Estimated by a model fitted to DFT

ML-predicted r2SCAN+rVV10 run on tetragonal TiAl₃ (001) on orthorhombic ZnGeN₂ (010) (remark: this method failed a lab check: work of separation) finished: work of separation = 3.15 J/m²
ML-predicted r2SCAN+rVV10 run on tetragonal TiGa₃ (101) on orthorhombic PbBr₂ (101) (remark: this method failed a lab check: work of separation) finished: work of separation = 0.75 J/m²
ML-predicted r2SCAN+rVV10 run on cubic ZrOS (110) on cubic ZnSe (110) finished: work of separation = 1.09 J/m²
ML-predicted r2SCAN+rVV10 run on tetragonal Ti₄O₅ (001) on cubic LaCd (111) finished: work of separation = 1.74 J/m²
ML-predicted r2SCAN+rVV10 run on cubic LuMg (111) on hexagonal NbSe₂ (0001) finished: work of separation = 2.33 J/m²
ML-predicted r2SCAN+rVV10 run on cubic ZrB₁₂ (100) on tetragonal TmOI (001) (remark: this method failed a lab check: work of separation) finished: work of separation = 0.59 J/m²
ML-predicted r2SCAN+rVV10 run on cubic Ar (100) on fergusonite GdNbO₄ (110) finished: work of separation = 0.16 J/m²
ML-predicted r2SCAN+rVV10 run on hexagonal Zr₅Al₃C (101̄0) on hexagonal HfB₂ (0001) finished: work of separation = 5.15 J/m²